# Properties predicted by machine learning for real and hypothetical materials (not simulated directly)

crystal  symmetry  system  theory  remark  result
triclinic RbNa3CaIn9Cl15  #2  300 K  ML-r2SCAN+rVV10  -  κ_lat without phonon-isotope scattering 0.36 W/mK
a-As10Sb24Se66  -  -  ML-r2SCAN+rVV10  a learned potential made the glass  formation energy per atom -0.09 eV atom⁻¹
a-Ge0.65Al0.21Zr0.07Hf0.07O1.895  -  -  ML-r2SCAN+rVV10  a learned potential made the glass  density 4.29 g/cm³
fcc Al(111) on top of cubic K2Pt(110), coincidence cell 2  -  -  ML-r2SCAN+rVV10 with HSE06 band edges  this method failed a lab check  n-type SBH 0.26 eV
orthorhombic Sr10MoI3N7  #62  -  ML-DFT-r2SCAN  -  formation enthalpy -1.13 eV atom⁻¹
amorphous SiO2/HfO2 stack with an oxide layer whose cations are 75% promethium and 25% titanium  -  -  ML-DFT-r2SCAN  a learned potential made the glass; this method failed a lab check; the HfO2 is largely crystalline  gate threshold voltage shift -0.407 V
monoclinic Rb6BiP3  #3  -  ML-r2SCAN+rVV10  -  valence-band hole effective mass 4.6 m₀
a-Sr0.53Si0.32Ta0.15OxNy (N/(N+O) = 0.32)  -  -  an ML model of a learned potential  -  density 4.61 g/cm³
a-Hf0.79Si0.1Zr0.11OxNy (N/(N+O) = 0.5)  -  -  ML-r2SCAN+rVV10  a learned potential made the glass  density 9.00 g/cm³
Cl dissolved in Ti at 550 K  -  -  ML-DFT-r2SCAN  -  Gibbs energy of GB segregation -0.39 eV
Zn0.125Cd0.875Se/MgSe0.4375Te0.5625 on ZnSe0.5Te0.5(110)  -  -  ML-HSE06 with spin–orbit coupling  this method failed a lab check  conduction band offset (MgSe0.4375Te0.5625 relative to Zn0.125Cd0.875Se) 1.26 eV
cubic GeTe(100)/hexagonal MoS2(0001)  -  -  ML-r2SCAN+rVV10 with HSE06 band edges  -  valence band offset (GeTe relative to MoS2) 1.12 eV